Surrogate-model predictions for possibly hypothetical materials (not calculations)

- non-crystalline Ge0.1Si0.05As0.21S0.64: ML-r²SCAN+D3 (remark: a learned potential made the glass) estimated gap without tail states 2.4 eV
- non-crystalline La0.8Si0.2O1.6: ML-HSE06 (remark: a learned potential made the glass) estimated bandgap with tail states 5.1 eV
- amorphous Si63Mg37 oxynitride with 18% N: ML-r2SCAN (remark: a learned potential made the glass) estimated bandgap with tail states 3.6 eV
- non-crystalline Ge0.25As0.22Se0.4S0.13: ML-r²SCAN+D3 (remark: a learned potential made the glass) estimated gap without tail states 1.6 eV
- non-crystalline Sb0.16Te0.84: ML-HSE06 (remark: a learned potential made the glass) estimated gap without tail states 1.1 eV
- non-crystalline La0.65Si0.2Al0.15O1.6: ML-HSE06 (remark: a learned potential made the glass) estimated bandgap with tail states 5.3 eV
- amorphous Ga10Ge9Te81: ML-r²SCAN+D3 (remark: a learned potential made the glass) estimated gap without tail states 0.9 eV
- non-crystalline Ge0.16Si0.84: ML-r²SCAN+D3 (remark: a learned potential made the glass) estimated gap without tail states 1.7 eV
- non-crystalline Ge0.27Sb0.21S0.52: ML-HSE06 (remark: a learned potential made the glass) estimated gap without tail states 2.1 eV
- non-crystalline As0.43Te0.39Se0.18: ML-r²SCAN+D3 (remark: a learned potential made the glass) estimated gap without tail states 1.2 eV
- non-crystalline Ge0.19As0.12Te0.57S0.12: ML-r²SCAN+D3 (remark: a learned potential made the glass) estimated gap without tail states 1.1 eV
- non-crystalline As0.25Te0.18S0.57: ML-HSE06 (remark: a learned potential made the glass) estimated gap without tail states 2.1 eV